Estimated by a model fitted to DFT

Compound  Space group  Case  Theory  Remark  Charge-state transition level (+/2+) under the CBM [eV]
α-Al2O3  R-3c  Fe on Al's site next to interstitial Cr  ML-predicted HSE06  shallow levels aren't counted  5.49